Calculated results with some random noise added

## bulk hexagonal BN, one Si atom in place of a host B atom adjacent to the Si_B substitutional defect
approximate HSE06 results
complex binding energy with E_F at the valence band's top: -0.9 eV

## zinc-blende InP (F-43m), phosphorus at an indium site paired with tin at an indium site
approximate HSE06 results
stabilization energy of the pair in P_In(0) + Sn_In(+1) → P_In–Sn_In(+1): 0.49 eV

## wurtzite ZnO, complex of Ag on the Zn sublattice and one Mg atom in place of a host Zn atom at nearest-neighbour separation
approximate HSE06 results
binding energy, neutral complex from neutral partners: 0.2 eV

## monoclinic HfO2 (P21/c), nearest-neighbor pair of a missing O atom and a Ba atom occupying a Hf site
approximate HSE06 results
remark: the host may rearrange around Ba_Hf–v_O(+2); a lower state of Ba_Hf–v_O(+2) may be missing; the host may rearrange around Ba_Hf(0)
energy gain upon Ba_Hf(0) + v_O(+2) → Ba_Hf–v_O(+2): 1.84 eV

## zinc-blende CdTe (F-43m), single H interstitial in the first coordination shell of the P_Te substitutional defect
approximate HSE06 results
neutral complex dissociation energy: 3.02 eV

## theta-Al2O3, Mg on Al's site next to a vacancy of Al
approximate HSE06 results
remark: Mg_Al–v_Al can rearrange into a lower defect
neutral binding energy: 0.36 eV

## α-quartz SiO2, C on the O site next to Ge replacing a Si atom
approximate HSE06 results
remark: C_O–Ge_Si(+3) can rearrange into a lower defect; C_O–Ge_Si(+3) has rearranged away from the named sites; C_O–Ge_Si(+3) may not be converged; C_O–Ge_Si can rearrange into a lower defect; the host may rearrange around C_O–Ge_Si(+3)
binding energy (positive if they attract) (C_O(+2) + Ge_Si(0) + h⁺ → C_O–Ge_Si(+3)): 2.22 eV

## 4H-SiC (P63mc), C_Si-C_Si complex
approximate HSE06 results
binding energy (positive if they attract) (C_Si(0) + C_Si(0) + h⁺ → C_Si–C_Si(+1)): 0.2 eV

## monoclinic ZrO2, La occupying one Zr site next to substitutional F on the O site
approximate HSE06 results
energy gain upon F_O(+1) + La_Zr(-1) → F_O–La_Zr(0): 0.5 eV

## C (Fd-3m), nearest-neighbor pair of an O_C substitution and beryllium at a carbon site
approximate HSE06 results
binding energy for Be_C(-2) + O_C(0) → Be_C–O_C(-2): 2.71 eV

## cubic Y2O3, first-neighbour pair formed by the Zr_Y substitutional defect and one Ge atom in place of a host Y atom
approximate HSE06 results
binding energy (positive if they attract) (Ge_Y(-1) + Zr_Y(+1) → Ge_Y–Zr_Y(0)): 0 eV

## Si-I, first-neighbour pair formed by substitutional Se on the Si site and In occupying one Si site
approximate HSE06 results
complex binding energy with E_F at mid-gap: 1.43 eV

## zinc-blende GaAs, As vacancy as a nearest neighbour of Se on the As sublattice
approximate HSE06 results
remark: Se_As–v_As can rearrange into a lower defect; v_As can rearrange into a lower defect
binding energy of the complex formed via Se_As(+1) + v_As(+1) → Se_As–v_As(+2): 0.14 eV

## wurtzite GaN, Mg occupying one Ga site immediately neighbouring F at an interstitial site
approximate HSE06 results
remark: Mg_Ga–F_i can rearrange into a lower defect; F_i can rearrange into a lower defect
binding energy (positive if they attract) (Mg_Ga(-1) + F_i(0) → Mg_Ga–F_i(-1)): 0.94 eV

## wurtzite AlN, nearest-neighbor pair of Sc in place of one Al atom and Li in place of one Al atom
approximate HSE06 results
complex binding energy, Li_Al(0) + Sc_Al(0) → Li_Al–Sc_Al(0): 0.22 eV

## SiGe, ordered as zinc blende (the real alloy is random), extra O atom between lattice sites with Ga occupying one Si site as its nearest neighbour
approximate HSE06 results
complex binding energy, Ga_Si(-1) + O_i(0) → Ga_Si–O_i(-1): 0.45 eV

## α-SnO (P4/nmm), complex of the Na_Sn substitutional defect and the In-on-Sn substitution at nearest-neighbour separation
approximate HSE06 results
binding energy of the neutral pair: -0.34 eV

## beta-Ga2O3 (C2/m), one Zn atom in place of a host Ga atom next to the In-on-Ga substitution
approximate HSE06 results
complex binding energy with E_F at the conduction band's bottom: 0.01 eV

## HfSiO4 (I41/amd), Y on Hf's site next to Y on Hf's site
approximate HSE06 results
binding energy of the 0 complex: 0.75 eV

## bixbyite In2O3 (Ia-3), F substituting for O paired with an O vacancy
approximate HSE06 results
neutral complex dissociation energy: 0.14 eV

## 2H-WSe2, O on Se's site next to a vacancy of W
approximate HSE06 results
neutral complex dissociation energy: 0.16 eV

## crystalline InGaZnO4, with Ga and Zn ordered in rows, Hf-on-In substitution and a vacant Ga site side by side
approximate HSE06 results
remark: Hf_In–v_Ga can rearrange into a lower defect; v_Ga can rearrange into a lower defect
reaction energy gain for Hf_In(+1) + v_Ga(-3) → Hf_In–v_Ga(-2): 1.08 eV

## Hf0.5Zr0.5O2 in hafnia's polar orthorhombic form, with Hf and Zr in alternate (001) planes, N-on-O substitution in the first coordination shell of a vacancy left by a missing O atom
approximate HSE06 results
remark: the host may rearrange around N_O–v_O(+7); N_O–v_O(+7) may not be converged; the host may rearrange around N_O(+5); N_O(+5) may not be converged; a level of N_O–v_O may be missing
reaction energy gain for N_O(+5) + v_O(+2) → N_O–v_O(+7): -0.77 eV

## rutile SnO2, nitrogen replacing an oxygen atom paired with tantalum in place of one tin atom
approximate HSE06 results
energy released by the reaction N_O(-1) + Ta_Sn(+1) → N_O–Ta_Sn(0): 0.8 eV